# Predictions of a model fitted to DFT for known or invented materials (not simulated directly)

Formula  Space group  System  Method  Remark  Result
GdB2 on c-BN(001)  -  -  ML-r²SCAN with HSE06 band edges  this method failed a lab check; 4f levels left out  electron barrier 3.0 eV
P63/m Si3N4(0001) on R-3m Bi(0001), fit 2  -  -  ML-r²SCAN+rVV10  this method failed a lab check  work of separation 1.0 J/m²
Ag3Sb4Te8  R-3m  -  ML-r²SCAN+rVV10  -  shear modulus 19 GPa
NaCs2AsBr6  Fm-3m  -  ML-r²SCAN+rVV10  -  hole mass 2.0 m_e
1L-SnS2 on a TaSe2 electrode  -  -  ML-r²SCAN+rVV10 with HSE06 band edges  this method failed a lab check  electron barrier 0.7 eV
LiMgCdBOs  P-3m1  -  ML-r2SCAN meta-GGA  -  predicted band gap 0.0 eV
BaRh2In2 intermetallic  C2/m  -  ML-r2SCAN meta-GGA  -  shear modulus 24 GPa
Ba3WO6 (barium tungsten oxide)  Cc  -  ML-HSE06 hybrid DFT  -  electronic permittivity 3.9
Mo3Re5 intermetallic  R32  (0001)-oriented surface  ML-RPBE  -  adsorption energy of O by RPBE -1.0 eV
(GeO2)0.78(Y2O3)0.11(In2O3)0.11 glass  -  -  ML-r2SCAN meta-GGA  a learned potential made the glass  static dielectric constant 11
monoclinic BiO2(001) deposited on rhombohedral ZnAl2Te4(0001), lattice match 2  -  -  ML-r²SCAN+rVV10 with HSE06 band edges  -  valence offset (film less substrate) -2.0 eV
H13C13Br2N7  P-1  -  ML-r²SCAN+rVV10  -  formation energy 0.0 eV/atom
I4/mcm W5Si3(100) on P4/nmm NdOBr(001)  -  -  ML-r²SCAN+rVV10 with HSE06 band edges  this method failed a lab check; 4f levels left out  electron barrier 1.6 eV
amorphous C56N28Si10B6 at 2.898 g/cm³  -  -  ML-r²SCAN+rVV10  a learned potential made the glass  Young's modulus 372 GPa
Cs3TeBr  Pm-3m  -  ML-HSE06 hybrid DFT  -  predicted band gap 2.7 eV
Ru2Ir2Co12ZrLa  I4/mmm  (301)-oriented surface  ML-r²SCAN+rVV10  -  work function 4.2 eV